Surrogate-model predictions

Formula, Theory, Remark, Result
Ta2C (0001)/Gd2BiO2 (001) junction, ML-r²SCAN+rVV10, -, ideal work of separation (W_sep) 3.1 J/m^2
Ag (100)/Li (100) junction, ML-r²SCAN+rVV10, -, ideal work of separation (W_sep) 1.79 J/m^2
CuZn(110) on NiSi(210) (MnP structure), ML-r²SCAN+rVV10, "this method has passed no lab check, and failed one on pairs that react", separation work 2.78 J/m^2
ScRh3 (100)/ZrRu (100) junction, ML-r²SCAN+rVV10, -, ideal work of separation (W_sep) 5.37 J/m^2
Ti2GaN (10-11)/Sn (101) junction, ML-r²SCAN+rVV10, -, ideal work of separation (W_sep) 2.01 J/m^2
TaC (100)/Tl (0001) junction, ML-r²SCAN+rVV10, -, ideal work of separation (W_sep) 1.06 J/m^2
Pd7Se2 (001)/GeSe (001) junction, ML-r²SCAN+rVV10, this method failed a lab check: work of separation, ideal work of separation (W_sep) 1.4 J/m^2
Cu (001)/NbB (111) stack, ML-r²SCAN+rVV10, "this method has passed no lab check, and failed one on pairs that react", separation work 3.4 J/m^2
P6/mmm ScB2(10-11) on I4/mmm Sr4As2O(001), ML-r²SCAN+rVV10, this method failed a lab check: work of separation, ideal work of separation (W_sep) 1.07 J/m^2
Ta (100)/YOF (0001) junction, ML-r²SCAN+rVV10, this method failed a lab check: work of separation, ideal work of separation (W_sep) 0.99 J/m^2
Au (110)/Zr3AlN (001) junction, ML-r²SCAN+rVV10, -, ideal work of separation (W_sep) 3.58 J/m^2
Ag (110)/BaH2 (100) junction, ML-r²SCAN+rVV10, this method failed a lab check: work of separation, ideal work of separation (W_sep) 1.23 J/m^2